Values estimated by a neural network for known or invented materials (not first-principles results).

compound & theory & remark & predicted E_Tauc [eV] \\
\hline
a-B2O3–Nb2O5–Sc2O3 (45 mol% B2O3, 30 mol% Nb2O5, 25 mol% Sc2O3) & ML-r²SCAN with HSE06's shift & a learned potential made the glass; this method failed a lab check & 4.54 \\
amorphous Si69Fe31 oxide & ML-r²SCAN with HSE06's shift & a learned potential made the glass; this method failed a lab check & 4.78 \\
a-SiO2–ZnO (81 mol% SiO2, 19 mol% ZnO) & ML-r²SCAN with HSE06's shift & a learned potential made the glass; this method failed a lab check & 5.26 \\
amorphous Si46Ga18Ta11Te25 & ML-r²SCAN with HSE06's shift & a learned potential made the glass; this method failed a lab check & 1.07 \\
amorphous Mo60B40 oxynitride with 62% N & ML-r²SCAN with HSE06's shift & a learned potential made the glass; this method failed a lab check & 2.85 \\
a-Ta2O5–SiO2–Sc2O3 (47.7 mol% Ta2O5, 46.2 mol% SiO2, 6.2 mol% Sc2O3) & ML-r²SCAN with HSE06's shift & a learned potential made the glass; this method failed a lab check & 4.93 \\
a-BaO–Al2O3–ZrO2–B2O3 (70.2 mol% BaO, 14.3 mol% Al2O3, 10.7 mol% ZrO2, 4.8 mol% B2O3) & ML-r²SCAN with HSE06's shift & a learned potential made the glass; this method failed a lab check & 4.73 \\
a-HfO2–Al2O3–Ta2O5 (63 mol% HfO2, 22.6 mol% Al2O3, 14.4 mol% Ta2O5) & ML-r²SCAN with HSE06's shift & a learned potential made the glass; this method failed a lab check & 5.03 \\
a-Ta12Se88 (at.%) & ML-r²SCAN with HSE06's shift & a learned potential made the glass; this method failed a lab check & 1.42 \\
a-TiO2–ZrO2–BaO (49 mol% TiO2, 38 mol% ZrO2, 13 mol% BaO) & ML-r²SCAN with HSE06's shift & a learned potential made the glass; this method failed a lab check & 4.35 \\
a-Ta17Ge20As9Se54 (at.%) & ML-r²SCAN with HSE06's shift & a learned potential made the glass; this method failed a lab check & 1.51 \\
a-TiO2–Al2O3 (79.5 mol% TiO2, 20.5 mol% Al2O3) & ML-r²SCAN with HSE06's shift & a learned potential made the glass; this method failed a lab check & 4.11 \\
a-MgO–TiO2–Al2O3 (44.4 mol% MgO, 38.6 mol% TiO2, 17 mol% Al2O3) & ML-r²SCAN with HSE06's shift & a learned potential made the glass; this method failed a lab check & 4.48 \\
a-La2O3–HfO2–Nb2O5 (42.9 mol% La2O3, 49.6 mol% HfO2, 7.5 mol% Nb2O5) & ML-r²SCAN with HSE06's shift & a learned potential made the glass; this method failed a lab check & 4.78 \\
amorphous Hf46Zr35Mg19 oxide & ML-r²SCAN with HSE06's shift & a learned potential made the glass; this method failed a lab check & 5.33 \\
a-ZrO2–HfO2–GeO2 (41 mol% ZrO2, 37 mol% HfO2, 22 mol% GeO2) & ML-r²SCAN with HSE06's shift & a learned potential made the glass; this method failed a lab check & 5.24 \\
amorphous Al47B26Si27 oxide & ML-r²SCAN with HSE06's shift & a learned potential made the glass; this method failed a lab check & 6.58 \\
amorphous Zr49Y30Si21 oxide & ML-r²SCAN with HSE06's shift & a learned potential made the glass; this method failed a lab check & 5.38 \\
a-Al2O3–Li2O (84 mol% Al2O3, 16 mol% Li2O) & ML-r²SCAN with HSE06's shift & a learned potential made the glass; this method failed a lab check & 5.56 \\
a-Ta2O5–HfO2 (96.1 mol% Ta2O5, 3.9 mol% HfO2) & ML-r²SCAN with HSE06's shift & a learned potential made the glass; this method failed a lab check & 4.66 \\
amorphous B51In33Al16 oxide & ML-r²SCAN with HSE06's shift & a learned potential made the glass; this method failed a lab check & 4.11 \\
amorphous Te78Ta22 oxide & ML-r²SCAN with HSE06's shift & a learned potential made the glass; this method failed a lab check & 3.66 \\
a-Ge8Te66S26 (at.%) & ML-r²SCAN with HSE06's shift & a learned potential made the glass; this method failed a lab check & 0.64 \\
a-Al2O3–GeO2–BaO–Y2O3 (59.5 mol% Al2O3, 19.8 mol% GeO2, 14.9 mol% BaO, 5.8 mol% Y2O3) & ML-r²SCAN with HSE06's shift & a learned potential made the glass; this method failed a lab check & 5.26 \\